* Sm2(SeO3)3 [P-1], temperature: 300: ML-r²SCAN direction-averaged phonon thermal conductivity of the isotopically pure crystal at 300 K from the Boltzmann transport equation with r2SCAN 1.29 W m⁻¹ K⁻¹